Estimates for ideal, clean interfaces

Compound  Functional  Remark  Result
cubic ZrIr3(111)/orthorhombic SrCaGe(001) interface  estimated r2SCAN+rVV10  this method failed a lab check: work of separation  separation work 2.33 J m-2
I4/mmm Na2HgO2(001) on Fd-3m La2Sn2O7(100)  estimated r2SCAN+rVV10  -  separation work 0.92 J m-2
orthorhombic SrNbO3(010)/orthorhombic CaZrO3(010) interface  estimated r2SCAN+rVV10  this method failed a lab check: work of separation  separation work 2.74 J m-2
orthorhombic Cu2GeTe3(121)/tetragonal Bi2MgO6(101) interface  estimated r2SCAN+rVV10  this method failed a lab check: work of separation  separation work 1.7 J m-2
orthorhombic Cu3Sn(021)/tetragonal AgAlSe2(110) interface  estimated r2SCAN+rVV10  this method failed a lab check: work of separation  separation work 0.99 J m-2
cubic Ni(110)/tetragonal Cr5B3(101) interface  estimated r2SCAN+rVV10  -  separation work 4.91 J m-2
cubic NiSi2(110)/orthorhombic GeSe(001) interface  estimated r2SCAN+rVV10  this method failed a lab check: work of separation  separation work 0.7 J m-2
C2/m Nb2Se(001) on P63mc CdSe(10-10)  estimated r2SCAN+rVV10  this method failed a lab check: work of separation  separation work 0.81 J m-2
tetragonal Hf2Ge(211)/cubic LuPd(100) interface  estimated r2SCAN+rVV10  -  separation work 3.09 J m-2
cubic Mo3Si(100)/tetragonal ZrH2(112) interface  estimated r2SCAN+rVV10  -  separation work 3.84 J m-2
tetragonal PtS(101)/trigonal SrMg2N2(10-11) interface  estimated r2SCAN+rVV10  -  separation work 1.28 J m-2
cubic LaRh2(111)/orthorhombic Te2SO7(110) interface  estimated r2SCAN+rVV10  this method failed a lab check: work of separation  separation work 1.9 J m-2
Cmcm Sr2Ta2O7(010) on Fm-3m LiF(100)  estimated r2SCAN+rVV10  -  separation work 0.37 J m-2
hexagonal YCu5(10-10)/W(100) (Im-3m) interface  estimated r2SCAN+rVV10  -  separation work 4.27 J m-2
cubic NiMnSb(100)/cubic ScAuSn(100) interface  estimated r2SCAN+rVV10  this method failed a lab check: work of separation  separation work 2.34 J m-2
cubic V3Sn(100)/tetragonal Ta5Ge3(110) interface  estimated r2SCAN+rVV10  -  separation work 4.14 J m-2
P-3m1 PtSe2(0001) on P3121 GaAsO4(0001)  estimated r2SCAN+rVV10  this method failed a lab check: work of separation  separation work 0.44 J m-2
orthorhombic MoP2(021)/cubic TiTc(110) interface  estimated r2SCAN+rVV10  -  separation work 3.78 J m-2
Li(110) deposited on Si-ended La2SiO5(010) (X1 oxyorthosilicate type)  estimated r2SCAN+rVV10  this method failed a lab check: a work of adhesion's change between two substrates  ideal work of separation (W_sep) 1.03 J m-2
orthorhombic Cu2CdSiS4(010)/cubic Xe(111) interface  estimated r2SCAN+rVV10  -  separation work 0.2 J m-2
Pm-3m BaSnO3(100) on I-42m Ag2BaGeS4(001)  estimated r2SCAN+rVV10  -  separation work 0.65 J m-2
Ba(110) deposited on ZrSi(210) (FeB type)  estimated r2SCAN+rVV10  this method has passed no lab check, and failed one on pairs that react  ideal work of separation (W_sep) 1.49 J m-2
P21212 Pd7Se4(110) on Pna21 ZnGeN2(100)  estimated r2SCAN+rVV10  this method failed a lab check: work of separation  separation work 1.72 J m-2
tetragonal Ba2ZrO4(110)/hexagonal InN(10-10) interface  estimated r2SCAN+rVV10  -  separation work 1.16 J m-2